Surrogate-model predictions

## zinc-blende InP (F-43m), Ga_P substitutional defect immediately neighbouring Mo on the In sublattice
ML-HSE06 results
reaction energy gain for Ga_P(0) + Mo_In(+2) → Ga_P–Mo_In(+2): 1.25 eV

## HfO2 (Pca21), one P atom in place of a host Hf atom as a nearest neighbour of Co at an interstitial site
ML-estimated HSE06 results
remark: shallow levels aren't counted
transition level above valence band (-1/-2): 4.85 eV

## wurtzite GaN (P63mc), Ga vacancy next to a Cu_i interstitial
ML-predicted HSE06 results
remark: shallow levels aren't counted
+1/0 ionization level above the VBM: 0.55 eV

## 4H-SiC, Bi on Si's site next to P on Si's site
ML-HSE06 results
binding energy with pair and constituents neutral: 1.46 eV

## corundum (Al2O3), Hf substituting for Al and Cu at an interstitial site on neighbouring sites
ML-estimated HSE06 results
remark: shallow levels aren't counted
+4/+3 level relative to the VBM: 0.37 eV

## α-quartz SiO2, 1NN complex of Zn on the Si sublattice with the C_O substitutional defect
estimated HSE06 results
remark: shallow levels aren't counted
ε(-3/-4) above the valence band maximum: 6.85 eV

## monoclinic ZrO2, extra, interstitial H atom beside a Cl_i interstitial
estimated HSE06 results
equilibrium binding energy at mid-gap: 0.31 eV

## β-Ga2O3, Si_O-N_i pair
surrogate HSE06 results
binding energy (positive if they attract) (Si_O(+4) + N_i(+1) → Si_O–N_i(+5)): 0.37 eV

## AlN (P63mc), Pd_int [+2], wurtzite
estimated r2SCAN results
activation energy for migration: 1.57 eV

## diamond, nearest-neighbour pair of a single Sn atom replacing C and Te at a site normally held by C
ML-predicted HSE06 results
remark: shallow levels aren't counted
+1/0 level, VBM-referenced: 2.98 eV